formula & space group & method & ionisation energy [eV] \\
\hline
AlGeSCl$_{3}$O$_{3}$(001) surface & #2 & ML-r2SCAN+rVV10 & 7.15 \\
TlGaSe$_{2}$(110) surface & #140 & ML-r2SCAN+rVV10 & 4.71 \\
ordered K$_{0.5}$Li$_{0.5}$Ca$_{2}$SbO(102) surface & #123 & ML-r2SCAN+rVV10 & 2.45 \\
Ga$_{24}$ZrSi$_{5}$O$_{48}$(101) surface & #10 & ML-DFT (r2SCAN) & 8.03 \\
Ag$_{2}$SiCl$_{6}$(111) surface & #225 & ML-r2SCAN+rVV10 & 6.96 \\
Sr$_{3}$ZnO$_{4}$(0001) surface & #167 & ML-DFT (r2SCAN) & 3.79 \\
La$_{4}$AgO$_{7}$(111) surface & #12 & ML-DFT (r2SCAN) & 4.58 \\
Zn$_{3}$Sc$_{3}$N$_{5}$(0001) surface & #194 & ML-r2SCAN+rVV10 & 3.96 \\